These notes report only estimates from a machine-learned model of what the named methods would give, not calculations or measurements. Some random noise has been added.

Our estimated HSE06 hybrid DFT estimate of the neutral-interstitial binding energy for the Li_i defect added to a vacancy decorated with two Se on adjacent substitutional sites in diamond-cubic germanium (Fd-3m, no. 227) is 1.7 eV.
The estimated HSE06 hybrid DFT value of the binding energy (positive if they attract) (between neutral defects) for a pair made of substitutional nitrogen on the oxygen site and substitutional beryllium on the cerium site in fluorite CeO2 is 0.67 eV.
Q: What is the estimated HSE06 hybrid DFT binding energy (positive if they attract) (between neutral defects) for a complex of an iron-on-hafnium substitution and tungsten at an interstitial site in o-hafnium dioxide (Pca2<sub>1</sub>, no. 29)? A: 8.8 eV.
Property: relaxed work of adhesion; system: W (110) on tungsten carbide-type TaN (10-10) with H at 7.1 atoms per nm² where the two meet (remark: this method has passed no lab check, and failed one on pairs that react); estimated r2SCAN+rVV10 value: about 2.01 J m⁻².
We report the estimated r2SCAN meta-GGA segregation energy per dopant atom for a single Al atom replacing Si at the Si (110) face beneath a layer of Mo3Ge (remark: an idealized interface) as -1.6 eV.
As for a Ta–Fe defect pair (Ta_{i}–Fe_{i}) in elemental silicon (Si), the binding energy Eb for neutral defects (> 0 is attractive) with estimated HSE06 hybrid DFT comes out at 1.69 eV.
This section concerns Rh2Sb on Si (100) with a substitutional P atom at the interface (remark: an idealized interface), whose bulk-to-interface segregation energy in estimated r2SCAN meta-GGA is -0.7 eV.
We consider the Al-on-Si substitution where IrSi meets SiGe (110) (remark: an idealized interface), for which the estimated r2SCAN meta-GGA interfacial dopant segregation energy is -1.10 eV.
This section concerns the molybdenum interstitial neighboring the niobium interstitial (Mo$_{i}$–Nb$_{i}$) in baddeleyite (ZrO$_2$), whose binding energy (positive if they attract) (between neutral defects) in estimated HSE06 hybrid DFT is about 0.8 eV.
